Approximate values from a learned model for known or invented materials

We ran ML-r2SCAN+rVV10 on Cu3Au(111) in contact with Sc2O3(110) (remark: this method failed a lab check) and found that its interfacial work of separation is 1.02 J m-2.

We ran ML-DFT-r2SCAN on hexagonal BO7PSr3 (P63mc) (remark: without LO-TO splitting) and found that its top zone-centre optical mode is 1337 cm^-1.

We ran ML-r2SCAN+rVV10 on glassy Te-Zr-Si-O (cation ratio Te:Zr:Si = 58:25:17) (remark: a learned potential made the glass) and found that its formation energy is -2.03 eV atom⁻¹.

We ran ML-r2SCAN+rVV10 on Gd3GaO6(110) (Cmc21) grown on NbFeSb(100) (F-43m) (remark: this method failed a lab check) and found that its interfacial work of separation is 1.63 J m-2.

We ran ML-DFT-r2SCAN on a (100) slab of monoclinic Al2O6RuTi (P21/c) and found that its surface energy is 1.47 J m-2.

We ran ML-r2SCAN+rVV10 with HSE06 band edges on Bi(0001) on YOF(0001) (rhombohedral oxyfluoride structure) and found that its φ_Bn is 3.09 eV.

We ran ML-DFT-r2SCAN on a (110) slab of monoclinic F3H2NNi2 (C2) and found that its surface energy is 0.43 J m-2.

We ran ML-DFT-r2SCAN on tetragonal lithium aluminum disulfide (P-4m2) (at a temperature of 300 K) and found that its phonon thermal conductivity of the isotopically pure crystal is 38 W/m-K.

We ran ML-DD-RSH-CAM on the point defect F_Te in tetragonal Cd4MnTe5 (I-4) (remark: further charges may be stable) and found that its trap level E_t − E_v (+/0) is 1.76 eV.

When the (13-4) surface of Ho4CdS7 (Cm) is calculated with ML-DFT-r2SCAN (remark: 4f levels left out), the valence band maximum below the vacuum level is 5.84 eV.

We ran ML-DFT-r2SCAN on hexagonal ScSnTh (P63/mmc) and found that its B_0 is 75 GPa.

We ran ML-DFT-r2SCAN on tetragonal O4SrW2 (P4/mmm) and found that its predicted band-gap energy is 0.00 eV.

We ran ML-r2SCAN with HSE06 band edges on the point defect Fe_Be in tetragonal BeGe2N4Zn (I-4) (remark: further charges may be stable) and found that its trap level E_t − E_v (+/0) is 2.18 eV.

When the Fe(110) (Im-3m)/Ca2PI(10-14) (R-3m) interface, lattice match 4 is calculated with ML-r2SCAN+rVV10 with HSE06 band edges (remark: this method failed a lab check), the φ_Bn is 0.49 eV.

We ran an ML model of the study of adsorption in HSE06 (starting from r2SCAN's structures) on a (100) slab of cubic Hf3N4Y (Pm-3m) and found that its energy of adsorption of OH from the Heyd–Scuseria–Ernzerhof (HSE06) functional is -1.97 eV.

We ran ML-r2SCAN with HSE06 band edges on the point defect F_i in monoclinic zirconium(IV) iodide (P21/c) (at the chemical potential limit most favorable to the defect) (remark: further charges may be stable) and found that its midgap formation energy is 1.20 eV.

We ran ML-DFT-r2SCAN on Cu and Pt on each other's sites in PtNi9Cu2 (R-3m) (charge: 0) and found that its formation energy of a close antisite pair is -0.26 eV.

When monoclinic Cu4Na2S3 (Pc) is calculated with ML-r2SCAN+rVV10, the shear modulus is 20.7 GPa.

When monolayer MoSi2N4 on Pb(111) is calculated with ML-r2SCAN+rVV10 with HSE06 band edges (remark: this method failed a lab check), the φ_Bn is 0.11 eV.

When orthorhombic GdO3Ti is calculated with ML-DFT-r2SCAN, the predicted band-gap energy is 0.18 eV.

We ran ML-DFT-HSE06 on triclinic BrC16NNa12O5S (P-1) and found that its predicted band-gap energy is 2.60 eV.

When TiAsO4 (P213) is calculated with ML-r2SCAN+U, the heat of formation is -2.24 eV atom⁻¹.

When amorphous In64Ge36 oxide is calculated with ML-DFT-r2SCAN (remark: a learned potential made the glass), the static dielectric constant is 13.4.

When the point defect Co_i in orthorhombic Al2BeO6Si (Pnma) is calculated with an ML model of the study of a defect (r2SCAN+rVV10, against HSE06's band edges) (remark: further charges may be stable), the E_form (mid-gap Fermi level, growth conditions favoring the defect) is 4.73 eV.

We ran ML-DFT-r2SCAN on orthorhombic BaY (Pmma) and found that its plasma frequency ω_p is 1.75 eV.

We ran ML-DFT-r2SCAN on monoclinic La2LuS6Sc (P21/c) (at a temperature of 300 K) and found that its phonon thermal conductivity of the isotopically pure crystal is 1.78 W/m-K.

We ran ML-DFT-r2SCAN on tetragonal Al4BiZn4 (I4/mmm) and found that its plasma frequency ω_p is 8.69 eV.

We ran ML-DFT-r2SCAN on tetragonal AgBiGa5 (P4/mmm) and found that its plasma frequency ω_p is 7.74 eV.

When triclinic Ca3Al4Ir(HPO4)4(PO4)4·8H2O (P1) is calculated with ML-DFT-r2SCAN, the shear modulus is 30.5 GPa.

We ran ML-DFT-r2SCAN on the (100) surface of Mg4V6N12S (P21/c) and found that its valence band maximum below the vacuum level is 5.70 eV.

When a (0001) slab of rhombohedral FMn4N2 (R-3m) is calculated with ML-RPBE, the H adsorption energy (RPBE) is -0.19 eV.

We ran ML-DFT-r2SCAN on monoclinic Co3MgNi2PtRh2 (C2/m) and found that its electrical resistivity at 300 K is 11.8 μΩ·cm.